crystalline Cu3Rh/amorphous ZrO2 stack by ML-DFT-r2SCAN (remark: a learned potential made the glass) -> unrelaxed work of separation 1.15 J/m²
bilayer of PuFeCl5 by ML-r2SCAN+rVV10 (remark: this method failed a lab check) -> work of separation 0.234 J/m²
W (110) bonded to Ga2O3 (11−20) (corundum structure) by ML-r2SCAN+rVV10 with HSE06 band edges -> electron barrier 0.45 eV
V2Te2O9 in P2_1/c, H_{i}, under the most favorable growth conditions for the defect by ML-r2SCAN with HSE06 band edges (remark: further charges may be stable) -> formation energy with Fermi level in mid gap -0.17 eV